1. Si(001) with a Ti2Pd overlayer: ML-r²SCAN with HSE06 band edges (remark: this method failed a lab check) barrier height Φ_Bn 0.3 eV
2. AlN(000-1) with a Ti3Pd5 overlayer: ML-r²SCAN with HSE06 band edges (remark: this method failed a lab check) barrier height Φ_Bn 2.5 eV
3. AlSb(001) with a ScSn2 overlayer: ML-r²SCAN with HSE06 band edges (remark: this method failed a lab check) barrier height Φ_Bn 0.6 eV
4. diamond(001) with a Nb2AlC overlayer: ML-r²SCAN with HSE06 band edges (remark: this method failed a lab check) barrier height Φ_Bn 3.9 eV